| crystal | symmetry | functional | shear modulus [GPa] |
|---|---|---|---|
| Sr₆Au₂Ga | Fmmm | ML-r²SCAN+rVV10 | 13.4 |
| SrMg4Si2 | P42/mnm | ML-PBEsol | 32.3 |
| V₂RuB₂ | Pnnm | ML-r²SCAN | 180 |
| Ta₂NbRu | P4/mmm | ML-r²SCAN | 98 |
| Pb₇Mn₂Si₆S₂₁ | P2₁/c | ML-r²SCAN | 17.4 |
| Y₂Sc₂SnGeO | P4/nmm | ML-r²SCAN | 56 |
| Y₄Ti₆In₃Pd₂Rh₁₀ | P-62m | ML-r²SCAN | 48.5 |
| Zr3Bi2Te | Cmcm | ML-r²SCAN | 50 |